Estimated by a model fitted to DFT

formula & method & remark & work of separation [J/m²] \\
\hline
Bi (0001) (R-3m)/W (111) (Im-3m) interface & ML-estimated r2SCAN+rVV10 & - & 2.21 \\
ZnSnAs2 (110) (I-42d)/AlAs (110) (F-43m) interface & ML-estimated r2SCAN+rVV10 & - & 1.74 \\
CsICl2 (12-32) (R-3m)/Bi2O2Te (103) (I4/mmm) interface & ML-estimated r2SCAN+rVV10 & - & 0.34 \\
Re(0001) on N-ended TaN(10−12) (tungsten carbide structure) & ML-estimated r2SCAN+rVV10 & this method has passed no lab check, and failed one on pairs that react & 3.14 \\
TaNi2 (110) (I4/mmm)/DyH2 (110) (Fm-3m) interface & ML-estimated r2SCAN+rVV10 & - & 2.51 \\
Ru (10-10) (P63/mmc)/RuO2 (110) (P42/mnm) interface & ML-estimated r2SCAN+rVV10 & - & 2.92 \\
Mo5Ge3 (110) (I4/mcm)/NbPd3 (101) (I4/mmm) interface & ML-estimated r2SCAN+rVV10 & - & 4.22 \\
P63/mcm Nb5N6(0001) on P-3c1 Mg4Nb2O9(0001) & ML-estimated r2SCAN+rVV10 & this method failed a lab check: work of separation & 3.7 \\
Cu (110) (Fm-3m)/PdCu3 (110) (Pm-3m) interface & ML-estimated r2SCAN+rVV10 & - & 4.29 \\
TiGa3 (112) (I4/mmm)/LaSF (101) (P4/nmm) interface & ML-estimated r2SCAN+rVV10 & this method failed a lab check: work of separation & 0.95 \\
R3m NiS(11-20) on Fd-3m HfW2(100) & ML-estimated r2SCAN+rVV10 & - & 4.42 \\
Pr2O2Te (101) (I4/mmm)/BaTiO3 (100) (P4mm) interface & ML-estimated r2SCAN+rVV10 & - & 1.63 \\
TiN (100) (Fm-3m)/In6WO12 (0001) (R-3) interface & ML-estimated r2SCAN+rVV10 & this method failed a lab check: work of separation & 1.68 \\
Al (100) (Fm-3m)/Nb (111) (Im-3m) interface & ML-estimated r2SCAN+rVV10 & - & 3.7 \\
Pt (100) (Fm-3m)/Co (100) (Fm-3m) interface & ML-estimated r2SCAN+rVV10 & - & 5.05 \\
La2BiO2 (101) (I4/mmm)/Hf3Si2 (110) (P4/mbm) interface & ML-estimated r2SCAN+rVV10 & - & 2.55 \\
TiAl3 (001) (I4/mmm)/Nb3Te (110) (Pm-3n) interface & ML-estimated r2SCAN+rVV10 & - & 3.98 \\
MnAl (001) (P4/mmm)/Nb6C5 (021) (C2/m) interface & ML-estimated r2SCAN+rVV10 & - & 3.71 \\
WC (11-20) (P-6m2)/ScB12 (110) (Fm-3m) interface & ML-estimated r2SCAN+rVV10 & - & 4.56 \\
Fm-3m Au(110) on Fd-3m LaRh2(110) & ML-estimated r2SCAN+rVV10 & - & 3.11 \\
Fm-3m PmPo(100) on Fm-3m PbSe(111) & ML-estimated r2SCAN+rVV10 & this method failed a lab check: work of separation & 0.81 \\
Rh2P (110) (Fm-3m)/ZrB2 (10-11) (P6/mmm) interface & ML-estimated r2SCAN+rVV10 & - & 3.4 \\
Si (111) (Fd-3m)/KBr (100) (Fm-3m) interface & ML-estimated r2SCAN+rVV10 & - & 0.41 \\
Li (110) (Im-3m)/BaAg5 (10-10) (P6/mmm) interface & ML-estimated r2SCAN+rVV10 & - & 1.58 \\
P-421c Pd4S(100) on Cmce Bi2TeO6(110) & ML-estimated r2SCAN+rVV10 & this method failed a lab check: work of separation & 1.65 \\
ZrSi2 (021) (Cmcm)/NiSi2 (110) (Fm-3m) interface & ML-estimated r2SCAN+rVV10 & - & 2.18 \\
InF3 (10-14) (R-3c)/K2S (110) (Fm-3m) interface & ML-estimated r2SCAN+rVV10 & - & 1.6 \\
MgSe2 (100) (Pa-3)/CaPtO3 (011) (Cmcm) interface & ML-estimated r2SCAN+rVV10 & - & 1.32 \\
NiAl (111) (Pm-3m)/Si (111) (Fd-3m) interface & ML-estimated r2SCAN+rVV10 & this method failed a lab check: work of separation & 3.92 \\
InBi (102) (P4/nmm)/KTbS2 (10-14) (R-3m) interface & ML-estimated r2SCAN+rVV10 & this method failed a lab check: work of separation & 0.45 \\
Pd(001) on BN(110) (zinc blende structure) & ML-estimated r2SCAN+rVV10 & this method failed its lab check & 1.85 \\
RbBr (110) (Fm-3m)/SiC2N4 (110) (Pn-3m) interface & ML-estimated r2SCAN+rVV10 & - & 0.26 \\